AlP(001)/Zr2Rh interface by ML-r2SCAN with HSE06 band edges (remark: this method failed a lab check) → electron barrier 0.44 eV
Pd8MgSe3 (P1) by ML-r2SCAN → plasma frequency 2.16 eV
35.1Ta2O5·37.8PbO·27SiO2 glass by ML-r2SCAN (remark: a learned potential made the glass) → static dielectric constant 15.9
Sn27Ge5Se68 glass by ML-r2SCAN (remark: a learned potential made the glass) → static dielectric constant 14.9
Ge35Te15Se50 glass by ML-r2SCAN+D3 (remark: a learned potential made the glass) → formation energy -0.12 eV/atom
CsSrBiCrO6 (Pna21), (100) surface by ML-r2SCAN → ionization energy 5.62 eV
As2 Y1 (P6/mmm) by ML-r2SCAN → estimated band gap 0.00 eV
Si0.63Al0.32Ta0.05O1.032N0.556 glass by ML-r2SCAN (remark: a learned potential made the glass) → estimated gap with tail states 3.17 eV